Machine-learning estimates, not calculations

crystal  method  remark  ideal work of separation [J/m^2]
rhombohedral SmSI(0001) deposited on rhombohedral Ba3Nb2O8(0001)  ML-estimated r²SCAN+rVV10  -  0.25
Cmcm ZrGe2(010) on R-3m KYS2(10-11)  ML-estimated r²SCAN+rVV10  this method failed a lab check: work of separation  0.8
orthorhombic disilicon dinitride oxide (110) deposited on rhombohedral NaScO2(0001)  ML-estimated r²SCAN+rVV10  -  1.54
orthorhombic ZrPtGe(101) deposited on orthorhombic CsCuO(110)  ML-estimated r²SCAN+rVV10  this method failed a lab check: work of separation  0.64
hexagonal magnesium diboride (10-10) deposited on cubic rubidium hexachlorotellurate (111)  ML-estimated r²SCAN+rVV10  this method failed a lab check: work of separation  1.09
P63/mmc Co(10-11) on I4/m Ti5Te4(110)  ML-estimated r²SCAN+rVV10  -  2.1
orthorhombic gadolinium scandate (110) deposited on trigonal silica(10-10)  ML-estimated r²SCAN+rVV10  -  2.48
P4/mmm TiAlN2(001) [rock salt (100)] on P-3m1 Ti2O(0001)  ML-estimated r²SCAN+rVV10  -  3.47
Cmcm Hf3AlN(001) on I4/mmm Li2CN2(101)  ML-estimated r²SCAN+rVV10  this method failed a lab check: work of separation  1.02
cubic carbon(100) deposited on monoclinic neodymium disulfide (010)  ML-estimated r²SCAN+rVV10  -  1.9
cubic tantalum nitride (100) deposited on orthorhombic vanadium monoboride (111)  ML-estimated r²SCAN+rVV10  -  3.2
I4/mcm Hf2Si(001) on Pnma PbCl2(100)  ML-estimated r²SCAN+rVV10  this method failed a lab check: work of separation  2.12